formula  functional  remark  Schottky barrier Φ_n [eV]
body-centered cubic tantalum(110) on a cubic zinc selenide (110) substrate  ML-r2SCAN+rVV10 with HSE06 band edges  this method failed a lab check  0.24
cubic scandium arsenide (100) on a monoclinic alumina(100) substrate  ML-r2SCAN+rVV10 with HSE06 band edges  this method failed a lab check  2.57